## rhombohedral Ag3Ga7Sr2Ba6 (R-3m, No. 166)
ML-DFT (r2SCAN) results
ΔH_f: -0.4 eV/atom

## GaAsSe (Pbam), As migration by the vacancy mechanism, charge: 1, path: the easiest
ML-HSE06 on a learned potential's paths results
migration energy: 0.9 eV

## Re3TeSeBrCl11 (I-4)
ML-r2SCAN+rVV10, averaged at 300 K results
average effective mass of holes: 19 m_e

## orthorhombic Rh5Zr2Si3(010) surface (Cmc21, No. 36)
ML-RPBE results
RPBE adsorption energy of H: -0.4 eV

## a-P0.39Zn0.26Zr0.24Al0.11O1.88
ML-r2SCAN+rVV10 results
remark: a learned potential made the glass
modulus of elasticity: 79 GPa

## ScAl7P8 (Cm), P on Al's site
ML-r2SCAN with HSE06 band edges results
remark: further charges may be stable
E(-/0) - E_VBM: 2.2 eV

## Ti(0001) on SrO(001) (rock salt structure)
ML-r2SCAN+rVV10 with HSE06 band edges results
Φ_Bn: 0.5 eV

## fcc Sn, dilute Sc solute
ML-DFT (r2SCAN) results
ΔH_sol (elemental solute reference): -0.6 eV

## crystalline Pt3Au on amorphous HfO2
ML-DFT (r2SCAN) results
remark: a learned potential made the glass
work of adhesion W_ad for rigid separation: 1.1 J/m^2

## orthorhombic ZrO2 (Pca21, No. 29), Mg(Zr) defect
ML-hybrid DFT (HSE06) results
remark: further charges may be stable
E(-/0) - E_VBM: 1.0 eV

## orthorhombic UAgRbTe3 (Cmcm, No. 63), V(U) defect, under the most favorable growth conditions for the defect
ML-r2SCAN+rVV10 with HSE06 band edges results
remark: further charges may be stable
defect formation energy with E_F halfway between the VBM and CBM: 1.6 eV

## a-As27Ga9Se7Si17Te40
ML-hybrid DFT (HSE06) results
remark: a learned potential made the glass
predicted band gap (tail states excluded): 1.7 eV

## a-Ge7S12Se81
ML-r2SCAN+D3 results
remark: a learned potential made the glass
predicted band gap (tail states excluded): 1.7 eV

## interface of PbSn0.5Ti0.5O3 with KTa0.5Sb0.5O3 grown on BaZr0.5Sn0.5O3(001)
an ML model of a dielectric-dependent hybrid+SOC results
remark: this method failed a lab check
conduction band lineup (KTa0.5Sb0.5O3 measured from PbSn0.5Ti0.5O3): 0.2 eV

## Sn2NbO5 (Pc)
ML-r2SCAN+U results
ΔH_f: -2.2 eV/atom

## trigonal Co8Sc3Zr (P3m1, No. 156)
ML-DFT (r2SCAN) results
ħω_p: 2.8 eV

## Rb2SrMnBr6 (Amm2)
ML-DFT (r2SCAN) results
static dielectric constant ε_0: 7

## interface of InGaAs (87.5% In) with InAlAs (6.25% In) grown on InP(110)
ML-HSE06+SOC results
remark: this method failed a lab check
valence band lineup (In0.875Ga0.125As measured from In0.0625Al0.9375As): 0.5 eV

## tetragonal TiZr7Ag32Te32 (I-42m, No. 121)
ML-HSEsol results
predicted band gap E_g: 1.5 eV

## Ba3Ga2ZrO8 (P-3m1)
ML-hybrid DFT (HSE06) results
ε_inf: 3.7

## interface of Si with In0.1875Al0.25Ga0.5625As grown on Si(001)
ML-HSE06+SOC results
remark: this method failed a lab check
conduction band lineup (In0.1875Al0.25Ga0.5625As measured from Si): 0.4 eV

## Zn2SiPd27 (Cmmm), (131) surface
ML-DFT (r2SCAN) results
specific surface energy: 1.5 J/m^2

## CrPt3/Ge(110)
ML-r2SCAN with HSE06 band edges results
remark: this method failed a lab check
Φ_Bn: 0.6 eV

## orthorhombic IrRbF6(010) surface (Pmmm, No. 47), from the bulk band edges
ML-hybrid DFT (HSE06) results
E_vac − E_VBM: 8.6 eV

## monoclinic TaPO5(11-2) surface (P21/c, No. 14), from the bulk band edges
ML-hybrid DFT (HSE06) results
E_vac − E_VBM: 10.3 eV

## tetragonal NiSr3Ba (I4mm, No. 107)
ML-r2SCAN+rVV10 results
shear modulus μ: 9 GPa

## cubic GaGdO3 (Pm-3m, No. 221)
ML-DD-r2SCANH with spin-orbit coupling results
predicted band gap E_g: 5.3 eV

## Cu(C4H4N2)(SCN) (P21), O on N's site
ML-DD-RSH-CAM results
remark: further charges may be stable
E(-/0) - E_VBM: 3.0 eV

## Ti/4H-SiC(0001)
ML-r2SCAN with HSE06 band edges results
remark: this method failed a lab check
Φ_Bn: 1.2 eV

## triclinic Au(NO3)2·6H2O (P-1, No. 2)
ML-r2SCAN+rVV10 results
K_0: 22 GPa

## interface of Ba0.5Pb0.5Zr0.5Ti0.5O3 with Ba0.5Sr0.5Hf0.5Ge0.5O3 grown on SrTiO3(001)
an ML model of a dielectric-dependent hybrid+SOC results
remark: this method failed a lab check
conduction band lineup (Ba0.5Sr0.5Hf0.5Ge0.5O3 measured from Ba0.5Pb0.5Zr0.5Ti0.5O3): 2.4 eV

## Ba2SrAl4O9 (R-3m)
ML-DFT (r2SCAN) results
shear modulus μ: 44 GPa